Estimates from a network trained on simulations for known or invented materials

According to ML-r2SCAN, NiPd5Cu2 (Pbam) has a solar absorptance of an opaque sample of 29 %.

According to ML-r2SCAN, Ir3Zn (Imm2) has a solar absorptance of an opaque sample of 33 %.

At the ML-r2SCAN+rVV10 level, Er2SnTe (I4_1/amd) shows a solar absorptance of an opaque sample of 58 %.

At the ML-r2SCAN level, Eu4MnAlO (Cmcm) shows a solar absorptance of an opaque sample of 53 %.

According to ML-r2SCAN, SrYP4Ir2Pt2 (F-43m) has a solar absorptance of an opaque sample of 54 %.

At the ML-r2SCAN level, HfWC (P4/nmm) shows a solar absorptance of an opaque sample of 45 %.

According to ML-r2SCAN, TiTaAuB (R3m) has a solar absorptance of an opaque sample of 44 %.

At the ML-r2SCAN level, La2Ti4SnP3 (P-4m2) shows a solar absorptance of an opaque sample of 49 %.

According to ML-r2SCAN, La2Zn4Re2Ag9Pt2 (P-42m) has a solar absorptance of an opaque sample of 37 %.

According to ML-r2SCAN, ZrNb2Pb (Cmcm) has a solar absorptance of an opaque sample of 42 %.

According to ML-r2SCAN, TaRh2Pt (Ama2) has a solar absorptance of an opaque sample of 42 %.

According to ML-r2SCAN, HfCrMn (Imma) has a solar absorptance of an opaque sample of 42 %.

According to ML-r2SCAN+rVV10, Ca3Ta6In4Hg3S16 (F-43m) has a solar absorptance of an opaque sample of 69 %.

According to ML-r2SCAN, TiAuBW (Pmmm) has a solar absorptance of an opaque sample of 41 %.

According to ML-r2SCAN, ZrNb4Co5 (Fm-3m) has a solar absorptance of an opaque sample of 44 %.

According to ML-r2SCAN, Au2Bi8In (C2/m) has a solar absorptance of an opaque sample of 24 %.

At the ML-r2SCAN level, YIr2Si2 (P4/nmm) shows a solar absorptance of an opaque sample of 45 %.

At the ML-r2SCAN level, Rh2Pt4SnGa (Amm2) shows a solar absorptance of an opaque sample of 37 %.

At the ML-r2SCAN level, Sc6NiIn2 (P-62m) shows a solar absorptance of an opaque sample of 48 %.

According to ML-r2SCAN, Th7Si15RuAu14 (I4/mmm) has a solar absorptance of an opaque sample of 44 %.

According to ML-r2SCAN, MgSc4GaRu2C2 (P-43m) has a solar absorptance of an opaque sample of 47 %.

According to ML-r2SCAN, CaYAl8Co2Pd4 (R-3m) has a solar absorptance of an opaque sample of 43 %.

At the ML-r2SCAN level, Mg3RuAg2 (P4/mmm) shows a solar absorptance of an opaque sample of 30 %.

According to ML-r2SCAN, Zr3Mn2Al3CuO (P63mc) has a solar absorptance of an opaque sample of 45 %.